Surrogate-model predictions

crystal	symmetry	system	functional	remark	result
3C-carborundum	-	complex of a C antisite on the Si site and Ca at the Si position	ML-estimated HSE06	-	binding energy Eb (Fermi level in the middle of the gap, positive means attraction) 0.9 eV
ZrO2	P21/c	Se migration by the vacancy mechanism, monoclinic, on O's site, paired with a vacancy of O, charge 0	estimated HSE06	-	migration barrier 2.89 eV
monoclinic hafnium(IV) oxide	-	complex of Cu at the Hf position and interstitial H	estimated HSE06	-	binding energy Eb (Cu_Hf⁻ + Hᵢ⁺ -> (Cu_Hf-Hᵢ)⁰, positive means attraction) 1.04 eV
θ-aluminum(III) oxide	-	interstitial Mg (Mgᵢ) diffusion, neutral charge state	estimated HSE06	-	migration barrier 0.53 eV
indium monophosphide	-	complex of Si at the In position and interstitial Co	ML-predicted HSE06	-	binding energy Eb (Si_In⁺ + Coᵢ⁺ -> (Si_In-Coᵢ)²⁺, positive means attraction) -0.29 eV
aluminium nitride	-	interstitial Mn (Mnᵢ) diffusion, 3+ charge state	surrogate r2SCAN	-	migration barrier 2.21 eV
α-quartz silicon(IV) oxide	-	interstitial N (Nᵢ) diffusion, 1+ charge state	ML-estimated r2SCAN	-	migration barrier 1.47 eV
β-trisilicon tetranitride	No. 176	complex of Al at the Si position and Be at the Si position	ML-predicted HSE06	shallow levels aren't counted	(0/+) thermodynamic transition level above the valence band edge 0.08 eV
β-Ga2O3	C2/m	Mg on Ga's site next to interstitial Be	ML-estimated HSE06	-	binding energy Eb (neutral pair from neutral constituents, positive means attraction) 4.34 eV
boron nitride	No. 216	complex of Be at the B position and interstitial Cl	ML-HSE06	shallow levels aren't counted	(2−/−) thermodynamic transition level above the valence band edge 4.9 eV
gallium mononitride	-	complex of a native Ga interstitial and interstitial vanadium	ML-HSE06	-	binding energy Eb (Fermi level at the conduction band minimum, positive means attraction) 1.84 eV